Estimated by a model fitted to DFT

Task: estimate the surrogate r2SCAN+rVV10 result for hexagonal YSi₂(101̄0) deposited on cubic C(100) (remark: this method failed a lab check: work of separation).
Answer: work of separation 3.6 J m⁻²

Q: What does surrogate r2SCAN+rVV10 give for Pbca PdS2(001) on R-3m CaCN2(01-12)?
A: The work of separation is 0.4 J m⁻².

Task: estimate the surrogate r2SCAN+rVV10 result for D019 Ti₃Al(101̄0) deposited on monoclinic CoGe(001).
Answer: work of separation 4.5 J m⁻²

Q: What does surrogate r2SCAN+rVV10 give for orthorhombic ZrSi(001) deposited on orthorhombic MoP₂(010)?
A: The work of separation is 2.2 J m⁻².